Rough figures, taken from calculations and perturbed at random

approximate HSE06 gives Cl on O's site next to Sr on Zr's site in monoclinic ZrO2 an energy of the -1/-2 transition above the valence band top of 4.86 eV.
approximate HSE06 gives Mg on Ga's site next to a vacancy of P in cubic GaP a 0/-1 level relative to the VBM of 2.07 eV.
approximate HSE06 gives the nearest-neighbour pair of a single Al atom replacing Mg and a vacant Mg site in periclase (MgO) a ε(0/-1) referenced to the valence band edge of 0.97 eV.
approximate HSE06 gives Al at a site normally held by Si directly beside an empty Si lattice site in 4H-SiC (remark: Al_Si–v_Si(-1) can rearrange into a lower defect; Al_Si–v_Si can rearrange into a lower defect) a thermodynamic -1/-2 level above the valence band of 1.72 eV.